Values estimated by a neural network for real and hypothetical materials (not first-principles results):

Within ML-r2SCAN+rVV10 with HSE06 band edges, LaOBr(001)/La2O2Te(101) is found to have a valence offset (film less substrate) of -4.4 eV.
SnCdTl2TeSe3 in Cm (300 K) was studied in ML-r2SCAN+rVV10, where its isotopically pure lattice thermal conductivity equals 0.4 W/(m K).